Values estimated by a neural network for known or invented materials (not calculations):

Compound	Space group	Case	Functional	Solution energy relative to the elemental solute [eV]
Ti	P63/mmc	dilute V solute	ML-r2SCAN	0.46